# Output of a DFT surrogate for real and hypothetical materials (not first-principles results)

formula & theory & remark & valence offset (film less substrate) [eV] \\
\hline
t-HfO₂(001) with a GaSb(100) overlayer, fit 4 & ML-r2SCAN+rVV10 with HSE06 band edges & - & 5.06 \\
K₂S₃(100) with an AlN(11-20) overlayer, fit 4 & ML-r2SCAN+rVV10 with HSE06 band edges & - & -1.39 \\
Pnma Sr2Si(100) on F-43m GaAs(110) & ML-r2SCAN+rVV10 with HSE06 band edges & - & 0.30 \\
C2/m Al2O3(100) on F-43m SiGe(110), fit 2 & ML-r2SCAN+rVV10 with HSE06 band edges & - & -3.06 \\
BaSnO₃(100) with a CuGaS₂(101) overlayer & ML-r2SCAN+rVV10 with HSE06 band edges & - & 1.81 \\
P42/nmc HfO2(001) on I-42m Ag2ZnSnS4(001) & ML-r2SCAN+rVV10 with HSE06 band edges & - & -3.68 \\
GeAsSe(001) with a Ba₂ZnBi₂(010) overlayer & ML-r2SCAN+rVV10 with HSE06 band edges & - & 2.03 \\
YCuS₂(001) with a SnO₂(101) overlayer & ML-r2SCAN+rVV10 with HSE06 band edges & - & -2.22 \\
trigonal SiO₂(10-11) with a PrN(100) overlayer, fit 2 & ML-r2SCAN+rVV10 with HSE06 band edges & 4f levels left out & 3.82 \\
Fm-3m PbS(110) on Pnma GeSe(100) & ML-r2SCAN+rVV10 with HSE06 band edges & - & 0.09 \\
CaS(100) with a cubic ZnS(110) overlayer, fit 2 & ML-r2SCAN+rVV10 with HSE06 band edges & - & -0.05 \\
Cmcm SnSe(010) on Fm-3m Mg2Si(110) & ML-r2SCAN+rVV10 with HSE06 band edges & - & -0.18 \\
Dy₂O₃(110) with a RbHoS₂(0001) overlayer & ML-r2SCAN+rVV10 with HSE06 band edges & 4f levels left out & 2.12 \\
Te₂O₅(10-1) with an AlInP₂(112) [zincblende (110)] overlayer, fit 4 & ML-r2SCAN+rVV10 with HSE06 band edges & - & 2.02 \\
ThOTe(001) with a Nd₂O₂S(01-11) overlayer & ML-r2SCAN+rVV10 with HSE06 band edges & 4f levels left out & -0.48 \\
ScTaO₄(010) with a ZrSiO₄(100) overlayer & ML-r2SCAN+rVV10 with HSE06 band edges & - & -0.31 \\
CuInS₂(110) with a Dy₂S₂Te(101) [I4/mmm] overlayer, fit 2 & ML-r2SCAN+rVV10 with HSE06 band edges & 4f levels left out & 0.23 \\
YScO₃(100) with a hexagonal GaN(11-20) overlayer & ML-r2SCAN+rVV10 with HSE06 band edges & - & 1.51 \\
KAlF₄(001) with a BaS(100) overlayer & ML-r2SCAN+rVV10 with HSE06 band edges & - & 3.94 \\
Ba₂In₂O₅(100) with a ScAlN₂(010) [wurtzite (10-10)] overlayer & ML-r2SCAN+rVV10 with HSE06 band edges & - & -0.02 \\
I4/mmm Bi2O2Te(103) on F-43m AlSb(110) & ML-r2SCAN+rVV10 with HSE06 band edges & - & -0.26 \\
P2/c GdTaO4(001) on I4/mmm Sr2TiO4(001) & ML-r2SCAN+rVV10 with HSE06 band edges & 4f levels left out & -0.74 \\
R-3m RbTbS2(0001) on Fd-3m Mg2GeO4(111) & ML-r2SCAN+rVV10 with HSE06 band edges & 4f levels left out & 2.39 \\
PrNbO₄(010) with a rhombohedral Ga₂O₃(0001) overlayer & ML-r2SCAN+rVV10 with HSE06 band edges & 4f levels left out & 0.53 \\
BeO(0001)A with a Zr₂N₂S(0001) overlayer & ML-r2SCAN+rVV10 with HSE06 band edges & - & 3.35 \\
Sr₂PdO₃(001) with a SiO₂(100) [P4₃2₁2] overlayer & ML-r2SCAN+rVV10 with HSE06 band edges & - & -2.66 \\
Cmc21 Cs2S3(010) on C2/c Ta2O5(100) & ML-r2SCAN+rVV10 with HSE06 band edges & - & 3.21 \\
MgTi₂O₅(001) with a NaI(100) overlayer & ML-r2SCAN+rVV10 with HSE06 band edges & - & 1.41 \\
Si(100) with a Bi₂Se₃(0001) overlayer & ML-r2SCAN+rVV10 with HSE06 band edges & - & -0.15 \\
BeSiN₂(010) with an InGaP₂(112) [zincblende (110)] overlayer & ML-r2SCAN+rVV10 with HSE06 band edges & - & 2.22 \\
MgAl₂O₄(110) with a Sr₃Ti₂O₇(001) overlayer & ML-r2SCAN+rVV10 with HSE06 band edges & - & 1.22 \\
Cmcm Sr2Ta2O7(010) on F-43m GaSb(110) & ML-r2SCAN+rVV10 with HSE06 band edges & - & -3.87 \\